melt-quenched amorphous Si0.37Te0.37Se0.26
functional: ML-r²SCAN
remark: a learned potential made the glass
static dielectric constant: 8.5

melt-quenched amorphous Ge0.41Sb0.06Te0.35S0.18
functional: ML-r²SCAN
remark: a learned potential made the glass
static dielectric constant: 27.6

amorphous Ta45Ti31Sr24 oxide
functional: ML-r²SCAN
remark: a learned potential made the glass
static dielectric constant: 19.4

melt-quenched amorphous Sc0.5Si0.5O1.75
functional: ML-r²SCAN
remark: a learned potential made the glass
static dielectric constant: 9.8

amorphous In69W18Sn13 oxide
functional: ML-r²SCAN
remark: a learned potential made the glass
static dielectric constant: 16.5

melt-quenched amorphous Al0.66P0.25Y0.09O1.75
functional: ML-r²SCAN
remark: a learned potential made the glass
static dielectric constant: 7.43

amorphous Te50La23Ga15Sn12 oxide
functional: ML-r²SCAN
remark: a learned potential made the glass
static dielectric constant: 16.9

melt-quenched amorphous In0.57Ga0.24Al0.1Zn0.09O1.455
functional: ML-r²SCAN
remark: a learned potential made the glass
static dielectric constant: 14.2